# Surrogate-model predictions for materials that may not exist (not simulated directly)

compound	symmetry	case	theory	result
La₂Mo₃O₁₂	C2/c	calculated at 300 K	ML-r²SCAN	lattice thermal conductivity along the c axis 1.30 W/mK
Hf3Mg12ZrSn4B16	P42/nmc	-	ML-r²SCAN	−Re(ε)/Im(ε) at a wavelength of 633 nm 0.09
TiNiCuPt	Pmmm	-	ML-r²SCAN	minimum plasma frequency 3.79 eV
Li2SO4	Fddd	-	ML-r2SCAN + SOC	SOC-induced spin-splitting parameter α (conduction band) 0.0000 eV Å